Machine-learning estimates, not calculations

## bixbyite In2O3 (space group Ia-3), C on O's site next to interstitial vanadium (V, which isn't a vacancy)
ML-HSE06 results
binding energy (positive if they attract) (Fermi level at the conduction band's bottom): 1.69 eV

## β-Ga2O3, complex of a Li atom occupying a Ga site and a N atom at an interstitial site
ML-estimated HSE06 results
remark: shallow levels aren't counted
-2/-3 level, VBM-referenced: 3.92 eV